Task: estimate the ML-r2SCAN+D3 result for melt-quenched amorphous Se-As-S-Ge (20 at.% As, 19 at.% S and 9 at.% Ge, balance Se) (remark: a learned potential made the glass).
Answer: formation energy -0.1 eV/atom

Task: estimate the ML-r2SCAN result for rhombohedral YSb₂Te₄ (space group R3̄m).
Answer: ρ(300 K) 170 μΩ cm

Q: What does ML-RPBE give for the (010) surface of La6Au2Al (space group Immm)?
A: The RPBE adsorption energy of O is -3.2 eV.

Q: What does ML-r2SCAN give for hexagonal AlZn₂Gd (space group P6₃/mmc)?
A: The modulus of rigidity (G) is 52 GPa.